Output of a DFT surrogate for materials that may not exist.

an ML model of the study of adsorption in HSE06 (starting from r²SCAN's structures) predicts that V3Cu4Si4 (121) (#71) has an adsorption energy of OH by HSE06 of -0.90 eV.
ML-r²SCAN gives As2Te3 (110) (#36) an ionization potential of 5.07 eV.